Surrogate-model predictions for real and hypothetical materials (not simulated directly):

At the ML-r2SCAN with HSE06 band edges level, a missing C atom in tetragonal LiCa₂C₃H in P4/mbm (optimal growth conditions for forming the defect) (remark: further charges may be stable) shows a formation energy with the Fermi level at midgap of 1.29 eV.

At the ML-r2SCAN with HSE06 band edges level, a Zr-on-Se antisite in orthorhombic ZrSr₃Se₅ in Pnma (optimal growth conditions for forming the defect) (remark: further charges may be stable) shows a formation energy with the Fermi level at midgap of 2.56 eV.

According to an ML model of the study of a defect (r2SCAN, against HSE06's band edges), Bi-site Li in monoclinic Bi₂Ba₂O₅ in P2₁/c (remark: further charges may be stable) has a ΔEf of the defect at midgap under optimal growth conditions for its formation of 1.10 eV.

At the ML-r2SCAN with HSE06 band edges level, Te-site Ni in hexagonal BaGeTeO₆ in P-6c2 (optimal growth conditions for forming the defect) (remark: further charges may be stable) shows a formation energy with the Fermi level at midgap of 4.04 eV.

According to ML-r2SCAN with HSE06 band edges, O vacancy in BaMg4Ti2O9 in P-3m1 (in the growth that favours it most) (remark: further charges may be stable) has a formation energy with the Fermi level at midgap of -0.72 eV.

According to ML-r2SCAN with HSE06 band edges, Cu-site Sc in tetragonal Cu₃PSe₄ in I-42m (optimal growth conditions for forming the defect) (remark: further charges may be stable) has a formation energy with the Fermi level at midgap of 2.49 eV.

According to ML-r2SCAN+rVV10 with HSE06 band edges, S-site P in rhombohedral InS in R3m (optimal growth conditions for forming the defect) (remark: further charges may be stable) has a formation energy with the Fermi level at midgap of 1.13 eV.

At the ML-r2SCAN+rVV10 with HSE06 band edges level, a missing Ag atom in monoclinic SnCdAg₂Te₃S in Cm (optimal growth conditions for forming the defect) (remark: further charges may be stable) shows a formation energy with the Fermi level at midgap of 0.27 eV.

According to an ML model of the study of a defect (r2SCAN+rVV10, against HSE06's band edges), Ge on Se's site in GeAs4Se7 in P-3m1 (remark: further charges may be stable) has a ΔEf of the defect at midgap under optimal growth conditions for its formation of 0.86 eV.

At the ML-r2SCAN+rVV10 with HSE06 band edges level, an interstitial Si atom in monoclinic Sr₆SeS₅ in C2/m (optimal growth conditions for forming the defect) (remark: further charges may be stable) shows a formation energy with the Fermi level at midgap of 3.31 eV.

At the ML-r2SCAN with HSE06 band edges level, interstitial Ca in triclinic Lu₂CaO₄ in P-1 (optimal growth conditions for forming the defect) (remark: further charges may be stable) shows a formation energy with the Fermi level at midgap of 0.74 eV.

According to ML-r2SCAN with HSE06 band edges, Ni on Sb's site in RhSb2 in P21/c (in the growth that favours it most) (remark: further charges may be stable) has a formation energy with the Fermi level at midgap of 2.14 eV.